Properties predicted by machine learning for materials that may not exist (not calculations).

crystal  symmetry  case  theory  ionization potential [eV]
Na2Y4(O2)5  P21/c  (100) surface  ML-r2SCAN  4.34
Gd6TeO12  R-3, #148  (0001) surface plane  ML-r2SCAN  6.00
Ba2PbZrO6  Fm-3m, #225  (100) surface plane  ML-r2SCAN+U+rVV10  4.73
KNaMg2As2  P-3m1, #164  (0001) surface plane  ML-r2SCAN+rVV10  2.00
LuBiO3  C2/c, #15  (010) surface plane  ML-r2SCAN  5.16
MgCl2  Fd-3m, #227  (110) surface plane  ML-r2SCAN  7.88
Gd3RhO6  Cmc21, #36  (100) surface plane  ML-r2SCAN  3.36
Sr2RuH6  Fm-3m, #225  (111) surface plane  ML-r2SCAN+rVV10  3.23